Estimates for ideal, clean interfaces

[surrogate r2SCAN+rVV10] tetragonal YSi₂(101)/Ru₅Si₃(010) interface: work of separation = 3.66 J/m²
[surrogate r2SCAN+rVV10] LaRh(001)/Pd₄S(100) interface: work of separation = 3.22 J/m²
[surrogate r2SCAN+rVV10] GaF₃(011̄2)/Li₂CeP₂(0001) interface: work of separation = 0.72 J/m²
[surrogate r2SCAN+rVV10] PrHg(110)/MgTiO₃(011̄2) interface (remark: this method failed a lab check: work of separation): work of separation = 1.24 J/m²
[surrogate r2SCAN+rVV10] Im-3m Mo(110) on Pm-3m MgAu(110): work of separation = 3.34 J/m²
[surrogate r2SCAN+rVV10] Ir₄Si₅(001)/Y₄C₅(100) interface: work of separation = 2.63 J/m²
[surrogate r2SCAN+rVV10] Ho(0001)/Ni₂In₃(011̄1) interface: work of separation = 2.71 J/m²
[surrogate r2SCAN+rVV10] Sm₂O₂Se(011̄1)/CdTe(110) interface: work of separation = 0.4 J/m²
[surrogate r2SCAN+rVV10] Pca21 HfO2(210) on Pna21 CdP2(100): work of separation = 1.18 J/m²
[surrogate r2SCAN+rVV10] Rh(100)/tetragonal YSi₂(001) interface: work of separation = 4.94 J/m²
[surrogate r2SCAN+rVV10] MgIn₂S₄(100)/Cu₂ZnGeS₄(001) interface: work of separation = 0.54 J/m²
[surrogate r2SCAN+rVV10] Sb₂Te(0001)/CuAu₃(111) interface: work of separation = 1.09 J/m²
[surrogate r2SCAN+rVV10] WSi₂(001)/In(110) interface: work of separation = 1.64 J/m²
[surrogate r2SCAN+rVV10] LuIr₂(100)/Co₂MnSi(111) interface: work of separation = 4.28 J/m²
[surrogate r2SCAN+rVV10] CoSn(0001)/Li(110) interface: work of separation = 2 J/m²
[surrogate r2SCAN+rVV10] Bi(011̄2)/Zn(0001) interface: work of separation = 0.8 J/m²
[surrogate r2SCAN+rVV10] Mg₂GeO₄(110)/InGaAs₂(112) [zincblende (110)] interface: work of separation = 1.71 J/m²
[surrogate r2SCAN+rVV10] ScNbO₄(010)/HgCdO₂(111̄) interface: work of separation = 1.12 J/m²
[surrogate r2SCAN+rVV10] K₃AuO(110)/Ba₃GeO(010) interface: work of separation = 1.17 J/m²
[surrogate r2SCAN+rVV10] ScGe(010)/Be(0001) interface: work of separation = 2.24 J/m²
[surrogate r2SCAN+rVV10] HfTe₅(010)/PbI₂(0001) interface (remark: this method failed a lab check: work of separation): work of separation = 0.18 J/m²
[surrogate r2SCAN+rVV10] CaAg(010)/Ta₂Ni(101) interface: work of separation = 2.34 J/m²
[surrogate r2SCAN+rVV10] Nb₂AlC(101̄0)/CaSO₄(100) interface (remark: this method failed a lab check: work of separation): work of separation = 0.49 J/m²
[surrogate r2SCAN+rVV10] P-3m1 PtTe2(0001) on Pnma Sr2Si(100) (remark: this method failed a lab check: work of separation): work of separation = 0.97 J/m²